Estimated by a model fitted to DFT

w-AlN, Ge on Al's site next to Mn on Al's site by surrogate HSE06 (remark: shallow levels aren't counted) -> ε(0/-2) above the valence band maximum 5.15 eV
zircon-type HfSiO4, Ag_Hf-P_Si complex by ML-predicted HSE06 (remark: shallow levels aren't counted) -> thermodynamic charge transition level (0/-1) from the valence band 1.42 eV
bulk 2H-WS2, F on S's site next to interstitial F by ML-predicted HSE06 (remark: shallow levels aren't counted) -> transition level above valence band (0/-1) 1.44 eV
zinc-blende BAs, S-on-As substitution adjacent to Re at a site normally held by B by ML-HSE06 (remark: shallow levels aren't counted) -> E(+2/+1) − E_VBM 0.32 eV
β-Si3N4, Ge on Si's site next to La on Si's site by estimated HSE06 (remark: shallow levels aren't counted) -> thermodynamic +1/0 level above the valence band 0.59 eV
wurtzite BeO, Ge_Be-S_O complex by ML-estimated HSE06 (remark: shallow levels aren't counted) -> transition level above valence band (+2/0) 4.98 eV
β-Ga2O3, N atom occupying an O site next to a K atom at an interstitial site by ML-estimated HSE06 (remark: shallow levels aren't counted) -> transition level above valence band (+2/+1) 1.4 eV
zinc-blende GaAs, La_Ga substitution beside copper substituting for gallium by ML-estimated HSE06 (remark: shallow levels aren't counted) -> 0/-1 thermodynamic level (from VBM) 0.25 eV
α-quartz SiO2, Br on the O sublattice and Ag occupying one Si site on neighbouring sites by ML-HSE06 (remark: shallow levels aren't counted) -> energy of the -1/-2 transition above the valence band top 4.26 eV
Hf0.5Zr0.5O2 in hafnia's polar orthorhombic form, with Hf and Zr in alternate (001) planes, F substituting for O paired with substitutional Ti on the Zr sublattice by ML-HSE06 (remark: shallow levels aren't counted) -> thermodynamic charge transition level (0/-1) from the valence band 4.89 eV
hexagonal La2O3 (space group P-3m1), substitutional Lu on the La sublattice next to the O vacancy by surrogate HSE06 (remark: shallow levels aren't counted) -> transition level above valence band (0/-2) 5.05 eV
zircon, ZrSiO4, La substituting for Zr paired with In substituting for Zr at nearest-neighbour distance by ML-HSE06 (remark: shallow levels aren't counted) -> transition level for +1/0 relative to the VBM 0.13 eV
tetragonal SrTiO3, complex of Mn on the Sr site and an extra, interstitial Cr atom by estimated HSE06 (remark: shallow levels aren't counted) -> ε(0/-1) − E_V 3.15 eV
4H-SiC, Te replacing a Si atom next to interstitial Ni by ML-estimated HSE06 (remark: shallow levels aren't counted) -> transition level above valence band (+2/+1) 1.74 eV
cubic Y2O3 (space group Ia-3), interstitial carbon beside a Sb_Y substitution by ML-estimated HSE06 (remark: shallow levels aren't counted) -> thermodynamic charge transition level (+2/+1) from the valence band 2.89 eV
cubic ZnS, O on S's site next to Sr on Zn's site by estimated HSE06 (remark: shallow levels aren't counted) -> transition level above valence band (+1/0) 0.11 eV
o-HfO2 (space group Pca21), nearest-neighbour pair of the H_i defect and the Ba-on-Hf substitution by ML-estimated HSE06 (remark: shallow levels aren't counted) -> ε(-1/-3) referenced to the valence band edge 4.12 eV
molybdenite (MoS2) (space group P63/mmc), Cl_S-Ge_Mo pair by ML-predicted HSE06 (remark: shallow levels aren't counted) -> thermodynamic charge transition level (0/-1) from the valence band 0.25 eV
wurtzite GaN (space group P63mc), substitutional Ta on the Ga site and the P-on-N substitution side by side by ML-HSE06 (remark: shallow levels aren't counted) -> thermodynamic charge transition level (+2/+1) from the valence band 2.39 eV
crystalline InGaZnO4, with Ga and Zn ordered in rows, nearest-neighbor pair of a vacant In site and a Sr atom occupying a Ga site by surrogate HSE06 (remark: shallow levels aren't counted) -> +1/0 ionization level above the VBM 0.68 eV
θ-Al2O3 (space group C2/m), interstitial Cu atom with an extra F atom between lattice sites as its nearest neighbour by ML-predicted HSE06 (remark: shallow levels aren't counted) -> transition level above valence band (0/-2) 6.41 eV
monoclinic ZrO2, C on the Zr site next to C on the Zr site by estimated HSE06 (remark: shallow levels aren't counted) -> transition level above valence band (+1/0) 1.09 eV
diamond cubic Si (space group Fd-3m), interstitial C next to interstitial Na by ML-predicted HSE06 (remark: shallow levels aren't counted) -> ε(0/-1) referenced to the valence band edge 1.09 eV
bulk 2H-WSe2, Nb_W-Mn_i pair by surrogate HSE06 (remark: shallow levels aren't counted) -> ε(+1/0) referenced to the valence band edge 1.24 eV
wurtzite ZnO, nearest-neighbour configuration of P substituting for O and the Ga-on-Zn substitution by ML-estimated HSE06 (remark: shallow levels aren't counted) -> energy of the +2/+1 transition above the valence band top 0.33 eV
bixbyite In2O3, Mo on In's site next to Nb on In's site by surrogate HSE06 (remark: shallow levels aren't counted) -> +4/+3 charge-state transition energy above the VBM 1.65 eV
BN (space group F-43m), Ag at a B site next to Zr on the B site by ML-predicted HSE06 (remark: shallow levels aren't counted) -> transition level above valence band (0/-1) 2.06 eV
diamond-cubic Ge (space group Fd-3m), Zn atom occupying a Ge site beside Zn replacing a Ge atom by estimated HSE06 (remark: shallow levels aren't counted) -> transition level above valence band (-2/-3) 0.49 eV
zinc-blende SiGe, missing Si atom next to a N atom at an interstitial site, an ordered alloy by ML-estimated HSE06 (remark: shallow levels aren't counted) -> transition level above valence band (+1/0) 0.11 eV
zinc-blende ZnTe, nearest-neighbor pair of a Ni_i interstitial and a missing Zn atom by ML-HSE06 (remark: shallow levels aren't counted) -> transition level above valence band (0/-1) 0.82 eV
rhombohedral LaAlO3, Mn-on-Al substitution directly beside the Sc_Al substitutional defect by ML-predicted HSE06 (remark: shallow levels aren't counted) -> (+1/0) level measured from the valence band maximum 1.77 eV
litharge-type SnO, 1NN complex of a single Si atom replacing Sn with a vacancy on the Sn sublattice by estimated HSE06 (remark: shallow levels aren't counted) -> location of ε(0/-1) above the valence band edge 0.1 eV